# Values estimated by a neural network for possibly hypothetical materials

Calculations on ordered Cs2Na0.5Li0.5TlCl6 (C2/m) with ML-HSE06 yield a birefringence of 0.014.